Output of a DFT surrogate for known or invented materials.

With ML-r2SCAN, we obtain for Y3ScNbSiN7 (P-1) an estimated band-gap energy of 1.36 eV.
With ML-HSE06, we obtain for C12H12N2O8U(01-1) surface (P-1) (from the bulk band edges) an E_vac − E_VBM of 7.42 eV.
Calculations on Ag_{Cu} in Cu2Al2TeSe3 (C2) (growth conditions most conducive to defect formation) with ML-r²SCAN with HSE06 band edges (remark: further charges may be stable) yield an energy of defect formation with the Fermi level at the gap centre of 0.15 eV.
Calculations on neutral V_{Au} in Au2TlSn2 (I4/mmm) (Au-rich conditions) with ML-r2SCAN yield a formation enthalpy of 0.58 eV.
With ML-r2SCAN, we obtain for Ti2VPd(110) surface (Fm-3m) a work function Φ of 4.26 eV.
With ML-HSE06, we obtain for La6MoS12(10-11) surface (R-3) (from the bulk band edges) an E_vac − E_VBM of 5.95 eV.
With ML-r²SCAN+rVV10, we obtain for amorphous Ti57Pb43 oxide (remark: a learned potential made the glass) a density ρ of 6.21 g cm⁻³.
Calculations on C7H6S4 (P2_1/c) with ML-r²SCAN and r²SCAN+rVV10 yield a static dielectric constant ε0 of 4.31.
With ML-r2SCAN, we obtain for non-crystalline In0.28Sn0.28Mg0.24Si0.2O1.62 (remark: a learned potential made the glass) a static dielectric constant of 11.9.
With ML-r²SCAN+rVV10, we obtain for bilayer MoAg2Se4 (remark: this method failed a lab check) a work of separation W_sep of 0.290 J/m^2.
Calculations on In2Th2O7 (C2/m) with ML-r2SCAN yield a me* of 0.42 mₑ.
With an ML model of a dielectric-dependent hybrid + SOC, we obtain for the junction between β-Al0.5In0.25Ga1.25O3 and β-Al1.25Ga0.75O3, pseudomorphic on β-In2O3(−201) (remark: this method failed a lab check) an Ev(first layer) - Ev(second layer) of 0.33 eV.
Calculations on an amorphous SiO2/HfO2 gate stack with 75% Sn–25% Ti oxide dipole layer with ML-r2SCAN (remark: a learned potential made the glass; this method failed a lab check; the HfO2 is largely crystalline) yield a threshold voltage shift of -0.071 V.
With ML-r²SCAN+rVV10, we obtain for non-crystalline titanium silicon zirconium oxynitride (Si/(Ti+Si+Zr) = 0.24, Zr/(Ti+Si+Zr) = 0.08, N/(N+O) = 0.35) (remark: a learned potential made the glass) a density ρ of 3.90 g cm⁻³.
Calculations on amorphous As18Te57Se25 with ML-r²SCAN+rVV10 (remark: a learned potential made the glass) yield a ΔEf of 0.09 eV per atom.
With ML-r2SCAN, we obtain for Au2Nb3TeS6 (Amm2) an estimated band-gap energy of 0.00 eV.
Calculations on PtCoO2(0001) on InGaN2(100) [wurtzite (11-20)] with ML-r²SCAN+rVV10 with HSE06 band edges (remark: this method failed a lab check) yield an electron barrier height of 0.17 eV.
Calculations on VSiCl6 (R-3) (at 300 K) with ML-r²SCAN+U yield a lattice contribution to thermal conductivity in the isotopically pure limit of 3.9 W/m·K.
Calculations on Li2Al5Fe3Ir2 (P-1) with ML-r2SCAN yield a compression modulus of 124 GPa.
With ML-r²SCAN+rVV10 with HSE06 band edges, we obtain for monolayer h-BN on TiS2 (remark: this method failed a lab check) an electron barrier height of 3.99 eV.
Calculations on NaCuZnF6 (P-31c) with ML-r2SCAN yield a shear modulus G of 25.5 GPa.
With ML-r²SCAN+rVV10, we obtain for amorphous Ge28Mg19Te35Se18 (remark: a learned potential made the glass) a ΔEf of -0.33 eV per atom.
Calculations on N_{O} in monoclinic BiScO3 (growth conditions most conducive to defect formation) with ML-r²SCAN with HSE06 band edges (remark: further charges may be stable) yield an energy of defect formation with the Fermi level at the gap centre of 3.35 eV.
Calculations on non-crystalline Se0.43Te0.21Ti0.18Ge0.18 with an ML model of a learned potential yield a density ρ of 4.52 g cm⁻³.